A fitted model's guesses for possibly hypothetical materials.

1. PtIn3 intermetallic in Pm-3m, (100)-oriented surface: ML-r2SCAN γ_surf 0.53 J/m²